{"formula": "Zn₂SiO₄ phase II", "case": "O vacancy", "xc": "ML-DD-RSH-CAM", "remark": "further charges may be stable", "(+/0) defect level above the top of the valence band [eV]": 4.2}
{"formula": "Ti₂FeNiBi₂", "sg": "I4̄2d", "case": "Bi vacancy", "xc": "ML-HSE", "remark": "further charges may be stable", "(+/0) defect level above the top of the valence band [eV]": 0.5}
{"formula": "PbS", "sg": "P4₂/m", "case": "Pt substitutional on S", "xc": "ML-HSE", "remark": "further charges may be stable", "(+/0) defect level above the top of the valence band [eV]": 0.7}
{"formula": "LaCuS₂", "sg": "P2₁/c", "case": "Mg substitutional on Cu", "xc": "ML-r2SCAN with HSE06 band edges", "remark": "further charges may be stable", "(+/0) defect level above the top of the valence band [eV]": 2.2}
{"formula": "C4H6AgN3", "sg": "I-42d", "case": "S on N's site", "xc": "ML-HSE", "remark": "further charges may be stable", "(+/0) defect level above the top of the valence band [eV]": 2.0}
{"formula": "LiCuCdSiSe4", "sg": "I-4", "case": "Pm on Cd's site", "xc": "ML-HSE", "remark": "further charges may be stable; 4f levels left out", "(+/0) defect level above the top of the valence band [eV]": 2.0}
{"formula": "LiTaO3", "sg": "R3c", "case": "As on O's site", "xc": "ML-HSE", "remark": "further charges may be stable", "(+/0) defect level above the top of the valence band [eV]": 3.4}
{"formula": "YInS₃", "sg": "Cmc2₁", "case": "S-on-In antisite defect", "xc": "ML-r2SCAN+rVV10 with HSE06 band edges", "remark": "further charges may be stable", "(+/0) defect level above the top of the valence band [eV]": 1.0}
{"formula": "ordered Mg₀.₅Zn₀.₅Te", "sg": "R3m", "case": "Zn-on-Te antisite defect", "xc": "ML-r2SCAN+rVV10 with HSE06 band edges", "remark": "further charges may be stable", "(+/0) defect level above the top of the valence band [eV]": 1.1}
{"formula": "TmMoO₄F", "sg": "C2/m", "case": "Cl substitutional on O", "xc": "ML-r2SCAN with HSE06 band edges", "remark": "further charges may be stable; 4f levels left out", "(+/0) defect level above the top of the valence band [eV]": 3.6}
{"formula": "ZnF₂", "sg": "P4₂/mnm", "case": "S substitutional on F", "xc": "ML-HSE", "remark": "further charges may be stable", "(+/0) defect level above the top of the valence band [eV]": 1.7}
{"formula": "BaSr2O3", "sg": "P-3m1", "case": "N on O's site", "xc": "ML-r2SCAN with HSE06 band edges", "remark": "further charges may be stable", "(+/0) defect level above the top of the valence band [eV]": 1.2}
{"formula": "SrCuSeF", "sg": "P4/nmm", "case": "Mg substitutional on Cu", "xc": "ML-HSE", "remark": "further charges may be stable", "(+/0) defect level above the top of the valence band [eV]": 2.4}
{"formula": "ScAsO4", "sg": "I41/a", "case": "interstitial O", "xc": "ML-HSE", "remark": "further charges may be stable", "(+/0) defect level above the top of the valence band [eV]": 1.4}
{"formula": "Ga7AlO12", "sg": "P-1", "case": "In on Al's site", "xc": "ML-DD-RSH-CAM", "remark": "further charges may be stable", "(+/0) defect level above the top of the valence band [eV]": 1.4}
{"formula": "CsPbH₃", "sg": "R3m", "case": "Te substitutional on Cs", "xc": "ML-r2SCAN with HSE06 band edges", "remark": "further charges may be stable", "(+/0) defect level above the top of the valence band [eV]": 1.3}